Bi(0001)–ML Sb₂Te₃ interface
functional: ML-r2SCAN+rVV10 with HSE06 band edges
remark: this method failed a lab check
Schottky barrier to the conduction band: -0.25 eV

PdTe₂–ML HfS₂ interface
functional: ML-r2SCAN+rVV10 with HSE06 band edges
remark: this method failed a lab check
Schottky barrier to the conduction band: 0.29 eV

Zn(0001)–ML ZrSe₃ interface
functional: ML-r2SCAN+rVV10 with HSE06 band edges
remark: this method failed a lab check
Schottky barrier to the conduction band: 0.40 eV

monolayer PdS2 on PtTe
functional: ML-r2SCAN+rVV10 with HSE06 band edges
remark: this method failed a lab check
Schottky barrier to the conduction band: 0.83 eV

Re(101̄0)–ML GaS interface
functional: ML-r2SCAN+rVV10 with HSE06 band edges
remark: this method failed a lab check
Schottky barrier to the conduction band: 0.89 eV

Sn(101)–ML SnSe interface
functional: ML-r2SCAN+rVV10 with HSE06 band edges
remark: this method failed a lab check
Schottky barrier to the conduction band: 0.74 eV

monolayer PbI2 on AuIn2(111)
functional: ML-r2SCAN+rVV10 with HSE06 band edges
remark: this method failed a lab check
Schottky barrier to the conduction band: -0.10 eV

Pt(100)–ML GaS interface
functional: ML-r2SCAN+rVV10 with HSE06 band edges
remark: this method failed a lab check
Schottky barrier to the conduction band: 1.11 eV

Ir(111)–ML SnO interface
functional: ML-r2SCAN+rVV10 with HSE06 band edges
remark: this method failed a lab check
Schottky barrier to the conduction band: 1.73 eV

TaN(100)–ML BiOCl interface
functional: ML-r2SCAN+rVV10 with HSE06 band edges
remark: this method failed a lab check
Schottky barrier to the conduction band: -0.64 eV

Zr(0001)–ML PtS₂ interface
functional: ML-r2SCAN+rVV10 with HSE06 band edges
remark: this method failed a lab check
Schottky barrier to the conduction band: 1.83 eV

Pd(110)–ML arsenene interface
functional: ML-r2SCAN+rVV10 with HSE06 band edges
remark: this method failed a lab check
Schottky barrier to the conduction band: 0.98 eV

Sn(100)–ML WSSe (S side down) interface
functional: ML-r2SCAN+rVV10 with HSE06 band edges
remark: this method failed a lab check
Schottky barrier to the conduction band: 0.49 eV

Rh(100)–ML BiOBr interface
functional: ML-r2SCAN+rVV10 with HSE06 band edges
remark: this method failed a lab check
Schottky barrier to the conduction band: -0.38 eV

Ir(110)–ML GeS interface
functional: ML-r2SCAN+rVV10 with HSE06 band edges
remark: this method failed a lab check
Schottky barrier to the conduction band: 0.91 eV

Mo(111)–ML HfS₂ interface
functional: ML-r2SCAN+rVV10 with HSE06 band edges
remark: this method failed a lab check
Schottky barrier to the conduction band: 0.38 eV

Ru(0001)–ML MoSSe (Se side down) interface
functional: ML-r2SCAN+rVV10 with HSE06 band edges
remark: this method failed a lab check
Schottky barrier to the conduction band: 0.93 eV

Ir(110)–ML ZrS₂ interface
functional: ML-r2SCAN+rVV10 with HSE06 band edges
remark: this method failed a lab check
Schottky barrier to the conduction band: 0.69 eV

Rh(111)–ML SnO interface
functional: ML-r2SCAN+rVV10 with HSE06 band edges
remark: this method failed a lab check
Schottky barrier to the conduction band: 1.81 eV

CoSi₂(110)–ML Sb₂Te₃ interface
functional: ML-r2SCAN+rVV10 with HSE06 band edges
remark: this method failed a lab check
Schottky barrier to the conduction band: -0.12 eV

monolayer MoSSe (S side down) on Sb(0001)
functional: ML-r2SCAN+rVV10 with HSE06 band edges
remark: this method failed a lab check
Schottky barrier to the conduction band: 0.13 eV

monolayer WSe2 on CuZn(110)
functional: ML-r2SCAN+rVV10 with HSE06 band edges
remark: this method failed a lab check
Schottky barrier to the conduction band: 0.66 eV

Sn(101)–ML SnSe₂ interface
functional: ML-r2SCAN+rVV10 with HSE06 band edges
remark: this method failed a lab check
Schottky barrier to the conduction band: 0.05 eV

W(100)–ML PdS₂ interface
functional: ML-r2SCAN+rVV10 with HSE06 band edges
remark: this method failed a lab check
Schottky barrier to the conduction band: 1.31 eV

monolayer MoSSe (S side down) on VTe2
functional: ML-r2SCAN+rVV10 with HSE06 band edges
remark: this method failed a lab check
Schottky barrier to the conduction band: 0.53 eV

ZrC(100)–ML BiOBr interface
functional: ML-r2SCAN+rVV10 with HSE06 band edges
remark: this method failed a lab check
Schottky barrier to the conduction band: -0.47 eV

NbC(100)–ML GaTe interface
functional: ML-r2SCAN+rVV10 with HSE06 band edges
remark: this method failed a lab check
Schottky barrier to the conduction band: 0.30 eV

monolayer WSi2N4 on Mg(10-10)
functional: ML-r2SCAN+rVV10 with HSE06 band edges
remark: this method failed a lab check
Schottky barrier to the conduction band: 0.44 eV

Pt(111)–ML BiOI interface
functional: ML-r2SCAN+rVV10 with HSE06 band edges
remark: this method failed a lab check
Schottky barrier to the conduction band: -0.13 eV

Ir(111)–ML Bi₂Te₃ interface
functional: ML-r2SCAN+rVV10 with HSE06 band edges
remark: this method failed a lab check
Schottky barrier to the conduction band: -0.59 eV

Bi(011̄2)–ML ZrS₂ interface
functional: ML-r2SCAN+rVV10 with HSE06 band edges
remark: this method failed a lab check
Schottky barrier to the conduction band: 0.29 eV

monolayer GaSe on Ti3C2Cl2
functional: ML-r2SCAN+rVV10 with HSE06 band edges
remark: this method failed a lab check
Schottky barrier to the conduction band: 1.24 eV